# Machine-learning estimates for real and hypothetical materials (not first-principles results)

[ML-r²SCAN+rVV10] a-Ga16Ge13Se53S18 (remark: a learned potential made the glass): modulus of elasticity = 20 GPa
[ML-r2SCAN meta-GGA] WV [Pmmn], (001) surface: workfunction = 4.8 eV